# Predictions of a model fitted to DFT for possibly hypothetical materials

With ML-r2SCAN+rVV10, we obtain for the Pt (111)/TaN-ended TaN (0001) (ε-TaN structure) interface (remark: this method failed a lab check) an interfacial cleavage energy of 2.56 J/m2.
With ML-r2SCAN+rVV10, we obtain for Cd(0001) on NiSi(111) (MnP structure) (remark: this method failed a lab check) an interfacial cleavage energy of 1.63 J/m2.
Calculations on the Au (001)/SrO (110) (rock salt structure) interface with ML-r2SCAN+rVV10 (remark: this method failed a lab check) yield an interfacial cleavage energy of 1.29 J/m2.
Calculations on the Sb (0001)/Hf-ended SrHfO3 (101) (orthorhombic perovskite structure) interface with ML-r2SCAN+rVV10 (remark: this method failed a lab check) yield an interfacial cleavage energy of 0.44 J/m2.
With ML-r2SCAN+rVV10, we obtain for Rh(001) on Ru-ended RuSi(111) (caesium chloride structure) (remark: this method failed a lab check) an interfacial cleavage energy of 4.62 J/m2.
Calculations on the Pb (111)/ReO3 (110) (rhenium trioxide structure) interface with ML-r2SCAN+rVV10 (remark: this method failed a lab check) yield an interfacial cleavage energy of 0.60 J/m2.
With ML-r2SCAN+rVV10, we obtain for the Ir (001)/NbB (111) (CrB structure) interface (remark: this method failed a lab check) an interfacial cleavage energy of 5.62 J/m2.
Calculations on the Sn (100)/YVO4 (100) (zircon structure) interface with ML-r2SCAN+rVV10 (remark: this method failed a lab check) yield an interfacial cleavage energy of 0.45 J/m2.
Calculations on the Y (0001)/PbF2 (111) (fluorite structure) interface with ML-r2SCAN+rVV10 (remark: this method failed a lab check) yield an interfacial cleavage energy of 2.67 J/m2.
With ML-r2SCAN+rVV10, we obtain for the Nb (110)/Mo2C (101) (ζ-Fe2N structure) interface (remark: this method failed a lab check) an interfacial cleavage energy of 4.69 J/m2.
Calculations on the CuZn (110)/WO3 (010) (monoclinic tungsten trioxide structure) interface with ML-r2SCAN+rVV10 (remark: this method failed a lab check) yield an interfacial cleavage energy of 0.67 J/m2.
With ML-r2SCAN+rVV10, we obtain for the Na (110)/SrO-ended SrTiO3 (001) (cubic perovskite structure) interface (remark: this method failed a lab check) an interfacial cleavage energy of 0.53 J/m2.
Calculations on the Ti (0001)/TaSi2 (0001) (C40 structure) interface with ML-r2SCAN+rVV10 (remark: this method failed a lab check) yield an interfacial cleavage energy of 4.99 J/m2.
With ML-r2SCAN+rVV10, we obtain for the V (110)/RuB2 (110) (ruthenium diboride structure) interface (remark: this method failed a lab check) an interfacial cleavage energy of 5.42 J/m2.
Calculations on Mg(0001) on Ta2B(101) (CuAl2 structure) with ML-r2SCAN+rVV10 (remark: this method failed a lab check) yield an interfacial cleavage energy of 2.69 J/m2.
With ML-r2SCAN+rVV10, we obtain for the Pd (111)/KBr (110) (rock salt structure) interface (remark: this method failed a lab check) an interfacial cleavage energy of 0.66 J/m2.
Calculations on Pb(001) on PbWO4(101) (scheelite structure) with ML-r2SCAN+rVV10 (remark: this method failed a lab check) yield an interfacial cleavage energy of 0.32 J/m2.
Calculations on La(111) on Mo-ended SrMoO3(001) (cubic perovskite structure) with ML-r2SCAN+rVV10 (remark: this method failed a lab check) yield an interfacial cleavage energy of 2.85 J/m2.
Calculations on the Rh (111)/W2C (101) (ζ-Fe2N structure) interface with ML-r2SCAN+rVV10 (remark: this method failed a lab check) yield an interfacial cleavage energy of 4.65 J/m2.
With ML-r2SCAN+rVV10, we obtain for the Cu3Au (111)/GeO2 (100) (rutile structure) interface (remark: this method failed a lab check) an interfacial cleavage energy of 0.64 J/m2.
With ML-r2SCAN+rVV10, we obtain for the Pt3Sn (111)/TiN (110) (rock salt structure) interface (remark: this method failed a lab check) an interfacial cleavage energy of 3.07 J/m2.
With ML-r2SCAN+rVV10, we obtain for the Au (111)/B-ended VB2 (0001) (aluminium diboride structure) interface (remark: this method failed a lab check) an interfacial cleavage energy of 2.31 J/m2.
With ML-r2SCAN+rVV10, we obtain for the Cu (001)/Ta-ended Ta2AlC (0001) (211 MAX structure) interface (remark: this method failed a lab check) an interfacial cleavage energy of 4.46 J/m2.
Calculations on Ba(110) on LiYF4(112) (scheelite structure) with ML-r2SCAN+rVV10 (remark: this method failed a lab check) yield an interfacial cleavage energy of 0.50 J/m2.
With ML-r2SCAN+rVV10, we obtain for the Bi (0001)/W-ended WC (0001) (tungsten carbide structure) interface (remark: this method failed a lab check) an interfacial cleavage energy of 1.51 J/m2.
Calculations on the K (110)/Mo-ended MoC (0001) (tungsten carbide structure) interface with ML-r2SCAN+rVV10 (remark: this method failed a lab check) yield an interfacial cleavage energy of 1.02 J/m2.
Calculations on the CuZn (110)/MoB2 (01−12) (rhombohedral MoB2 structure) interface with ML-r2SCAN+rVV10 (remark: this method failed a lab check) yield an interfacial cleavage energy of 3.03 J/m2.
Calculations on Re(0001) on LaInO3(010) (orthorhombic perovskite structure) with ML-r2SCAN+rVV10 (remark: this method failed a lab check) yield an interfacial cleavage energy of 2.56 J/m2.
With ML-r2SCAN+rVV10, we obtain for the TiAl (101)/Si-ended Mo3Si (110) (A15 structure) interface (remark: this method failed a lab check) an interfacial cleavage energy of 3.68 J/m2.
Calculations on the Pb (111)/ZnO (10−10) (wurtzite structure) interface with ML-r2SCAN+rVV10 (remark: this method failed a lab check) yield an interfacial cleavage energy of 0.79 J/m2.
With ML-r2SCAN+rVV10, we obtain for the Cu (111)/BaO (001) (rock salt structure) interface (remark: this method failed a lab check) an interfacial cleavage energy of 0.81 J/m2.
Calculations on the Ce (111)/BiOCl (001) (matlockite structure) interface with ML-r2SCAN+rVV10 (remark: this method failed a lab check) yield an interfacial cleavage energy of 0.97 J/m2.